Estimates, from a fitted model

cubic Ti6Pd16Si7 (Fm-3m)'s ML-estimated a-axis length is 10.13 angstroms.